HfAl2S5 [P63mc]
functional: ML-r2SCAN+rVV10
estimated energy band gap: 1.21 eV